Predictions of a model fitted to DFT for possibly hypothetical materials (not simulated directly)

compound  theory  remark  estimated optical band gap (Tauc) [eV]
La0.57Ta0.43Ox glass  ML-r2SCAN with HSE06's shift  a learned potential made the glass; this method failed a lab check  5.13
Si-Al-B-O-N glass (cation ratio Si:Al:B = 65:20:15, N/(N+O) = 0.2)  ML-r2SCAN with HSE06's shift  a learned potential made the glass; this method failed a lab check  5.89
Ga–Ge–Se glass (20 at.% Ga, 7 at.% Ge and 73 at.% Se)  ML-r2SCAN with HSE06's shift  a learned potential made the glass; this method failed a lab check  1.45
amorphous Mg58Se40Te2  ML-r2SCAN with HSE06's shift  a learned potential made the glass; this method failed a lab check  2.60